Rough figures, taken from calculations and perturbed at random

Formula; Space group; Case; Theory; Remark; Result
m-HfO2; -; Mg_Hf substitution next to tungsten at a hafnium site; approximate HSE06; the host may rearrange around Mg_Hf–W_Hf(+2); transition level below conduction band (+2/0) 4.83 eV
Hf0.5Zr0.5O2 in hafnia's polar orthorhombic form, with Hf and Zr in alternate (001) planes; -; interstitial Si atom carrying total charge +4; approximate r2SCAN; -; migration enthalpy (along [1 0 0]) 1.82 eV
Al2O3; C2/m; sulfur migration by the interstitial mechanism, θ-phase, charge 0; approximate r2SCAN; -; hopping barrier for long-range diffusion (along [0 1 0]) 0.13 eV
3C-SiC; F-43m; first-neighbour pair formed by P at a site normally held by Si and one N atom in place of a host C atom; approximate HSE06; -; neutral-state association energy -1.18 eV
zinc-blende CdTe; F-43m; vacant Cd site beside Ag on the Cd site; approximate HSE06; Ag_Cd–v_Cd can rearrange into a lower defect; transition level above valence band (-1/-2) 1.12 eV
β-Si3N4; -; O_i defect and a single O interstitial side by side; approximate HSE06; O_i–O_i can rearrange into a lower defect; 0/-1 thermodynamic level (from VBM) 2.05 eV
c-Si; -; Sb on Si's site next to interstitial C; approximate HSE06; -; binding energy in the neutral charge state 1.07 eV
In2O3; Ia-3; interstitially diffusing As in the +3 charge state, bixbyite; approximate r2SCAN; -; kinetic barrier to long-range diffusion (in all three dimensions) 1.37 eV
rutile SnO2; P42/mnm; nearest-neighbor pair of an In_Sn substitution and an Al_Sn substitution; approximate HSE06; "Al_Sn–In_Sn(+2) can rearrange into a lower defect; the host may rearrange around Al_Sn–In_Sn(+2); the host may rearrange around Al_Sn–In_Sn(+1)"; E(+2/+1) − E_VBM -0.2 eV
β-Ga2O3; -; Li on Ga's site next to Si on Ga's site; approximate HSE06; -; binding energy (positive if they attract) (Li_Ga(-2) + Si_Ga(+1) → Li_Ga–Si_Ga(-1)) 1.29 eV
bulk 2H-MoS2; -; C_S-Cl_S pair; approximate HSE06; -; binding energy at E_F = the valence band's top 0.25 eV
wurtzite BeO; -; F on O's site; approximate HSE06; -; +1/-1 ionization level above the VBM 7.64 eV
ZB InP; -; Cd at a site normally held by In with the H_i defect as its nearest neighbour; approximate HSE06; -; binding energy (positive if they attract) (Cd_In(-1) + H_i(+1) → Cd_In–H_i(0)) 0.85 eV
wurtzite GaN; -; Si on Ga's site next to a vacancy of N; approximate HSE06; Si_Ga–v_N(+4) may not be converged; binding energy associated with Si_Ga(+1) + v_N(+3) → Si_Ga–v_N(+4) -1.13 eV
monoclinic ZrO2; P21/c; nearest-neighbour configuration of one Al atom in place of a host Zr atom and Cl occupying one O site; approximate HSE06; -; ε(0/-1) − E_V 5 eV
HfSiO4; I41/amd; Ti at a Hf site; approximate HSE06; -; thermodynamic charge transition level (0/-1) from the valence band 3.75 eV